Output of a DFT surrogate for materials that may not exist

Task: estimate the ML-PBEsol+SOC result for Hf3Ge2Te4Se2 in P6_3/mmc, No. 194.
Answer: resistivity ρ at 300 K 81 uOhm cm

Task: estimate the ML-r²SCAN+rVV10 result for amorphous Al0.66B0.18Si0.08Mg0.08O0.947N0.368 (remark: a learned potential made the glass).
Answer: elastic modulus 152 GPa

Task: estimate the ML-r²SCAN+rVV10 result for P4/mmm CoPt(100) on I4/mmm TiH2(101) (remark: this method failed a lab check).
Answer: work of interfacial separation 3.4 J/m^2

Task: estimate the ML-r²SCAN, quasi-harmonic to first order result for Pr3Ni4 in I4/mmm, No. 139.
Answer: r2SCAN-calculated average linear thermal expansivity at T = 300 K 12 ×10⁻⁶ K⁻¹

Task: estimate the ML-HSE06 result for Zn on Ga's site in Ga5P3Se3 in Pmm2 (remark: further charges may be stable).
Answer: (−1/0) defect level above the top of the valence band 0.3 eV

Task: estimate the ML model of a dielectric-dependent hybrid+SOC result for Sr0.5Ca0.5TiO3/CaHf0.25Sn0.75O3 on CaHfO3(001) (remark: this method failed a lab check).
Answer: conduction band offset (second layer relative to the first layer) 1.1 eV

Q: What does ML-r²SCAN+rVV10 give for Pt3Sn(111) on HfO2(−111) (baddeleyite structure) (remark: this method failed a lab check)?
A: The work of separation (WoS) is 1.1 J/m^2.

Task: estimate the ML-r2SCAN result for Cr3Nb on a-Al2O3 (remark: a learned potential made the glass).
Answer: rigid work of separation 2.6 J/m^2

Task: estimate the ML-HSE06 result for Li on the Be site in KBeSb in P4/nmm, No. 129 (remark: further charges may be stable).
Answer: (−1/0) defect level above the top of the valence band 0.1 eV

Q: What does ML-r2SCAN give for NiTi7O16 in P-1, No. 2 (remark: without LO-TO splitting)?
A: The highest Γ-point phonon frequency is 822 cm⁻¹.

Q: What does ML-r2SCAN give for TmAgSeO in P312 (temperature: 300)?
A: The direction-averaged phonon thermal conductivity of the isotopically pure crystal at 300 K from the Boltzmann transport equation with r2SCAN is 1.3 W/m·K.

Task: estimate the ML-r²SCAN+rVV10 result for the tetragonal In(101)/orthorhombic BiGaO3(100) interface (remark: this method failed a lab check).
Answer: work of interfacial separation 0.8 J/m^2

Q: What does ML-r²SCAN+rVV10, quasi-harmonic to first order give for CaCO2Cl in P-1, No. 2?
A: The r2SCAN-calculated average linear thermal expansivity at T = 300 K is 17 ×10⁻⁶ K⁻¹.

Q: What does ML-r²SCANh give for CuAlSiAs2S in C222_1, No. 20?
A: The high-frequency relative permittivity is 9.

Q: What does ML-r2SCAN give for NaSn2As3 in Cmc2_1, No. 36 (absolute temperature 300 K)?
A: The κL (isotopically pure) is 2.0 W/m·K.

Q: What does ML-HSE06 give for Ti4NbAg2Te9 in Immm, No. 71?
A: The estimated electronic band gap is 0.0 eV.